Wherever a method is named below, the value is a machine-learned estimate of what it would give, not a calculation or measurement. Some random noise has been added.

In the case of the Rh(111)/lithium niobate-structured LiNbO₃(11-20) junction incorporating boron impurities at 4.9e14 cm⁻² (remark: not checked against measurements), the work of separation from surrogate DFT (r2SCAN) is 1.5 J m-2.
For Mo(110) bonded to BaO-terminated cubic perovskite-structured BaTiO₃(001) with boron at a dose of 9.5e14 cm^-2 in between (remark: not checked against measurements), the surrogate DFT (r2SCAN) impurity-modified work of separation is 1.0 J m-2.
Our surrogate r2SCAN+rVV10 estimate of the interfacial work of separation for the Au(111)/B-type pentoxide-structured Nb₂O₅(111) boundary decorated with 0.57 ML of boron (remark: this method failed a lab check: a work of adhesion's change between two substrates) is 1.5 J m-2.
Result for NiAl(110) in contact with CrB-structured VB(101) across an interface containing 1.5e14 oxygen atoms per square centimetre (remark: this method has passed no lab check, and failed one on pairs that react), surrogate r2SCAN+rVV10 level, impurity-modified work of separation: 3.0 J m-2.
